Estimated by a model fitted to DFT

Task: estimate the estimated DFT-HSE06 result for In on W's site next to Li on W's site in 2H-WSe2 (space group P63/mmc) (remark: shallow levels aren't counted).
Answer: charge-state transition level (-2/-3) referenced to the VBM 1.03 eV